Estimated by a model fitted to DFT

Within estimated r2SCAN+rVV10, a Fm3̄m Pd(111)/P3̄m1 Ag₂F(101̄0) stack is found to have a work per unit area to separate the interface into two free surfaces of 1.8 J m⁻².

Within estimated r2SCAN+rVV10, a P4/mmm NbIr(100)/Pbam Y₄C₅(100) stack is found to have a work per unit area to separate the interface into two free surfaces of 3 J m⁻².

Within estimated r2SCAN+rVV10, an I4/mmm In(110)/Fddd RuAl₂(111) stack (remark: this method failed a lab check: work of separation) is found to have a work per unit area to separate the interface into two free surfaces of 1.8 J m⁻².

Within estimated r2SCAN+rVV10, a P6₃/mmc Hf(101̄1)/F4̄3m ZnSe(100) stack (remark: this method failed a lab check: work of separation) is found to have a work per unit area to separate the interface into two free surfaces of 2.3 J m⁻².

Within estimated r2SCAN+rVV10, a R3m NiS(101̄1)/P4₂/ncm AuBr(001) stack (remark: this method failed a lab check: work of separation) is found to have a work per unit area to separate the interface into two free surfaces of 0.2 J m⁻².

an I4/mmm NbPd₃(112)/Fm3̄m Pt(111) stack was studied in estimated r2SCAN+rVV10, where its work per unit area to separate the interface into two free surfaces equals 4.9 J m⁻².

a Fm3̄m LaH₂(111)/Cmce LaOS(110) stack was studied in estimated r2SCAN+rVV10 (remark: this method failed a lab check: work of separation), where its work per unit area to separate the interface into two free surfaces equals 2.1 J m⁻².

a P6₃/mmc Cd(101̄0)/Pnma LaCrO₃(100) stack was studied in estimated r2SCAN+rVV10 (remark: this method failed a lab check: work of separation), where its work per unit area to separate the interface into two free surfaces equals 0.9 J m⁻².

Within estimated r2SCAN+rVV10, a Fm3̄m Al(110)/P6₃/mmc Ru(101̄0) stack is found to have a work per unit area to separate the interface into two free surfaces of 4.2 J m⁻².

a F4̄3m GaAs(100)/I4₁/a BaMoO₄(001) stack was studied in estimated r2SCAN+rVV10, where its work per unit area to separate the interface into two free surfaces equals 0.8 J m⁻².

Within estimated r2SCAN+rVV10, a Fm3̄m ScS(100)/Pnma Sb₂Se₃(100) stack (remark: this method failed a lab check: work of separation) is found to have a work per unit area to separate the interface into two free surfaces of 0.7 J m⁻².

an I4/m Ti₅Se₄(100)/F4̄3m HoAuSn(110) stack was studied in estimated r2SCAN+rVV10 (remark: this method failed a lab check: work of separation), where its work per unit area to separate the interface into two free surfaces equals 1.4 J m⁻².

Fd-3m La2Zr2O7(110) on F-43m InAs(110) was studied in estimated r2SCAN+rVV10, where its work per unit area to separate the interface into two free surfaces equals 0.5 J m⁻².

Pnma LaGaO3(100) on Pm-3m TlBr(110) was studied in estimated r2SCAN+rVV10, where its work per unit area to separate the interface into two free surfaces equals 0.7 J m⁻².

Within estimated r2SCAN+rVV10, Cmcm SrSn(001) on P-6m2 TaN(11-20) is found to have a work per unit area to separate the interface into two free surfaces of 2.1 J m⁻².

the Cu(001)/N-terminated Ti₃AlN(111) interface was studied in estimated r2SCAN+rVV10 (remark: this method has passed no lab check, and failed one on pairs that react), where its reversible work per unit area to separate the interface into two free surfaces equals 2.8 J m⁻².

Within estimated r2SCAN+rVV10, a Fd3̄m LuRh₂(110)/Fm3̄m Pd(100) stack is found to have a work per unit area to separate the interface into two free surfaces of 4.1 J m⁻².

Pm-3m Ni3Si(111) on P-3m1 HfSe2(0001) was studied in estimated r2SCAN+rVV10 (remark: this method failed a lab check: work of separation), where its work per unit area to separate the interface into two free surfaces equals 0.9 J m⁻².

Within estimated r2SCAN+rVV10, a Fm3̄m NdSe(100)/I4/mcm TiSb₂(101) stack is found to have a work per unit area to separate the interface into two free surfaces of 1.3 J m⁻².

Within estimated r2SCAN+rVV10, a C2/m CuAl(001)/Im3̄m Na(110) stack is found to have a work per unit area to separate the interface into two free surfaces of 1.4 J m⁻².

a Pm3̄m YMg(111)/Cmcm ScGe(001) stack was studied in estimated r2SCAN+rVV10, where its work per unit area to separate the interface into two free surfaces equals 1.9 J m⁻².

Within estimated r2SCAN+rVV10, a P6₃/mmc Ti₃Al(0001)/P6̄m2 LiPd(0001) stack is found to have a work per unit area to separate the interface into two free surfaces of 4.2 J m⁻².

a Fd3̄m LaRu₂(100)/Fm3̄m KF(100) stack was studied in estimated r2SCAN+rVV10 (remark: this method failed a lab check: work of separation), where its work per unit area to separate the interface into two free surfaces equals 0.6 J m⁻².

a Pnma SrHfO₃(010)/I4/mcm SrS₂(112) stack was studied in estimated r2SCAN+rVV10, where its work per unit area to separate the interface into two free surfaces equals 1.2 J m⁻².